Estimates, from a fitted model

For each compound: ML-estimated linear thermal expansivity [×10⁻⁶ K⁻¹]; ML-estimated shear modulus [gigapascals]; ML-estimated ΔH_f [eV/atom]; ML-estimated thermal conductivity [W/(m K)]; ML-estimated volume per atom [Å³]
Ca2H6C5S28 | 25.9, 7.2, -0.26, 1.60, 20.8
WFe7 | 9.5, 95, 0.05, 16.5, 12.07
SnNbZrC | 8.6, 80, -0.70, 23.3, 16.55
Ca4S1.8Mo4.2O19 | 14.9, 26.7, -2.42, 2.14, 13.70
Ta0.92Ti0.08C0.94 | 6.9, 221, -0.76, 39.5, 11.03
Ba0.77Sr0.23LiF3 [Pm-3m] | 26.9, 42.3, -3.81, 2.25, 12.83
CeFeAsBr0.1O0.9 | 14.3, 45.5, -1.90, 3.16, 17.56
Tb1.98Nd0.02O3 | 8.5, 63, -3.85, 5.7, 15.36
Si3Ga2Ge3O12 [Ia-3d] | 7.6, 61, -2.34, 3.21, 11.71
Ti6FeAsC4 [P63/mmc] | 9.7, 125, -0.93, 9.7, 11.76
GaTiMo2C2 [P63/mmc] | 8.6, 116, -0.48, 14.4, 12.16
NaZn2GaS4 | 10.0, 21.9, -1.09, 3.36, 21.1
Ca2MgSi2Se7 | 13.0, 20.1, -1.30, 0.97, 25.2
Ca4ErGd3O10 | 10.3, 65, -3.59, 1.55, 14.46
Ti6Al0.7Pd0.3SiC4 | 9.6, 130, -0.89, 20.5, 12.12
HgHf2F9 | 12.3, 22.1, -3.52, 1.32, 14.58
Ti0.8Nb0.2 | 9.3, 27.3, -0.02, 13.0, 17.58
Sr3S4 | 14.2, 25.6, -2.05, 1.68, 25.9
CoRuO3 [Pnma] | 9.4, 69, -1.22, 7.1, 10.02
Lu5Li9Si8O28 | 8.3, 61, -3.20, 3.84, 11.29
Hf0.9Mn0.1 | 7.9, 49.2, -0.08, 9.9, 21.3
Be3MgNaF9 [P-6c2] | 15.1, 30.9, -3.57, 3.00, 11.51
TeMoO4 | 13.9, 24.9, -1.56, 2.32, 14.51
CaMn(IrO3)2 | 8.3, 61, -1.69, 4.91, 11.35
Hf2ErB | 7.9, 51, -0.42, 15.0, 19.70
Rb3SF | 29.9, 12.2, -1.87, 0.86, 29.9
Mg2.99Y0.01Sb1.93Bi0.07 | 22.0, 15.3, -0.48, 1.44, 26.4
TiIn5Rh | 15.4, 41.8, -0.36, 26.1, 20.6
In4Sr3O9 | 10.3, 51, -2.35, 3.42, 14.52
BaAl9Rh2 | 12.4, 58, -0.55, 40.0, 18.66
NaMnS2O6 [C2/c] | 18.7, 22.1, -1.80, 1.93, 13.06
Cu7In6O16 | 8.7, 53, -1.37, 7.3, 11.80